Estimated by a model fitted to DFT

## ZrMo2O8 (20-1)/Mg2Ge (111) interface
estimated r2SCAN+rVV10 results
interfacial work of separation: 1.1 J/m2